Estimates, from a fitted model

For each compound: ML-estimated ion-clamped dielectric constant; ML-estimated energy gap [electron volts]; ML-estimated formation enthalpy [eV/at.]; ML-estimated temperature of fusion [kelvin]
TbMnS3, 8.9, 1.24, -1.63, 1600
Dy2CuO4, 5.8, 1.60, -3.03, 2000
Sr3ZrF10, 2.22, 8.51, -4.20, 1400
CsWCl7, 3.74, 2.47, -1.29, 610
CsPr2Br7, 3.54, 4.80, -2.28, 960
Cd0.2Cu0.8Br, 4.02, 2.77, -0.65, 770
I-42m Tl2CdSiSe4, 7.9, 1.68, -0.53, 980
I23 In12SiO20, 3.94, 3.76, -1.98, 1800
Ba4Na3Mg5Sb7, 8.9, 0.86, -0.85, 1300
SrYbNaO3, 3.46, 4.26, -3.10, 2100
LiPrZr2Se6, 9.0, 1.09, -1.71, 1500
Ca4Pr3Cd2As4P3, 10.3, 1.05, -1.25, 1700
Pb3BaNb2O9, 5.5, 3.32, -2.31, 1400
NaMo2O5, 6.4, 0.89, -2.07, 1400
KFe(WO4)2, 3.57, 2.50, -2.12, 1300
Fd-3m Ce2Ti2O7, 5.1, 2.12, -3.64, 2300
InCuS1.96Se0.04, 7.0, 1.46, -0.62, 1300
Cs3YCr3O12, 3.28, 2.48, -2.27, 1100
Co2MnFe4O9, 5.6, 1.45, -1.68, 1700
Y2CuIrO6, 7.2, 0.73, -2.41, 1800
ScZnGaTeSe3, 7.1, 1.64, -1.06, 1300
Cd2SnGeN4, 6.0, 1.50, -0.05, 1500
TlGaO2, 4.57, 3.16, -1.57, 1200